{"formula": "amorphous B50Au50 oxide", "xc": "ML-DFT (r2SCAN)", "remark": "a learned potential made the glass", "low-frequency dielectric constant": 9.4}
{"formula": "amorphous Ta–Bi–Ti–O (20.4 at.% Ta, 8.5 at.% Bi, 2.5 at.% Ti and 68.7 at.% O)", "xc": "ML-r2SCAN+rVV10", "remark": "a learned potential made the glass", "mass density [g/cm³]": 7.79}
{"formula": "AgS2", "sg": "C2/m", "xc": "ML-r2SCAN+rVV10", "estimated E_gap [eV]": 0.00}
{"formula": "Na₂Pt(OH)₆", "sg": "R3̄, rhombohedral", "xc": "ML-DFT (r2SCAN)", "effective mass (holes) [m_0]": 5.1}
{"formula": "Sr2Lu2O5", "sg": "Cmc21", "case": "neutral O vacancy, O-rich", "xc": "ML-DFT (r2SCAN)", "E_form [eV]": 6.64}
{"formula": "C18H13F3ITeO2", "sg": "P-1", "xc": "ML-r2SCAN+rVV10", "estimated E_gap [eV]": 2.05}
{"formula": "GaAs₀.₉₃₇₅P₀.₀₆₂₅/GaAs heterostructure (substrate: AlAs(001))", "xc": "ML-HSE06+SOC", "remark": "this method failed a lab check", "valence band offset ΔE_v (positive if lower in GaAs) [eV]": -0.01}
{"formula": "amorphous Si–Mg–Ta–O (17.1 at.% Si, 10.7 at.% Mg, 7.8 at.% Ta and 64.4 at.% O)", "xc": "an ML model of a learned potential", "mass density [g/cm³]": 3.84}
{"formula": "Zr₂TaFe₅Co", "sg": "Cmmm, orthorhombic", "xc": "ML-DFT (r2SCAN)", "formation energy per atom [eV per atom]": -0.08}
{"formula": "P42/mnm CoGa3(001) on Fd-3m HfMo2(100)", "xc": "ML-r2SCAN+rVV10", "remark": "this method failed a lab check", "work per unit area to separate the interface into two free surfaces [J/m2]": 4.49}
{"formula": "amorphous AsSe (atomic ratio As:Se = 73:27)", "xc": "ML-hybrid DFT (HSE06)", "remark": "a learned potential made the glass", "estimated E_g (without band tails) [eV]": 1.82}
{"formula": "Ni₂Ga₃/CdS(0001)", "xc": "ML-r2SCAN with HSE06 band edges", "remark": "this method failed a lab check", "n-type SBH [eV]": 0.23}